Surrogate-model predictions for known or invented materials:

With ML-DFT (r2SCAN), we obtain for the (111) face of Y6Nb2O (Fm-3m) a WF of 3.48 eV. With ML-r2SCAN+rVV10 with HSE06 band edges, we obtain for P6/mmm YSi2(11-20) on Fm-3m Mg2Sn(110) (remark: this method failed a lab check) an n-type Schottky barrier of 0.10 eV. With ML-DFT (r2SCAN), we obtain for CaNiZn2Ge (Imm2) a bare plasma frequency ωpl of 5.26 eV. With ML-HSE06+SOC, we obtain for Ge0.25Si0.75/Si0.46875Ge0.46875Sn0.0625, (001) orientation, at the in-plane lattice constant of GaAs (remark: this method failed a lab check) a valence-band offset (first layer minus the second layer) of -0.17 eV. With ML-r2SCAN+rVV10 with HSE06 band edges, we obtain for single-layer palladium disulfide/arsenic(01-12) (remark: this method failed a lab check) an n-type Schottky barrier of 0.58 eV. With ML-DFT (r2SCAN), we obtain for Sc6TlIn3 (P21/m) a predicted band-gap energy of 0.00 eV. With ML-DFT (r2SCAN), we obtain for SiO2/HfO2 (amorphous, oxide dipole layer with Ga/Ce = 75/25) (remark: a learned potential made the glass; this method failed a lab check; the HfO2 is largely crystalline) a ΔVt of -0.109 V. Calculations on ITZO glass (Zn:In:Sn = 71:19:10) with ML-r2SCAN+rVV10 (remark: a learned potential made the glass) yield a tensile modulus of 101 GPa. Calculations on Li4Ru2I5Cl5O (P21/c) with ML-r2SCAN and r2SCAN+rVV10 yield an ion-clamped dielectric constant of 6.54. With ML-DFT (r2SCAN), we obtain for amorphous In64Si24Mg12 oxide (remark: a learned potential made the glass) a static dielectric constant of 12.4. Calculations on the titanium aluminide (101)/scheelite-type hafnium germanate (001) interface with ML-r2SCAN+rVV10 with HSE06 band edges yield an n-type Schottky barrier of 1.68 eV. With ML-HSE06+SOC, we obtain for indium arsenide/In0.875Al0.125As0.375P0.625, (110) orientation, at the in-plane lattice constant of Ge (remark: this method failed a lab check) a conduction-band offset (second layer minus the first layer) of 0.45 eV.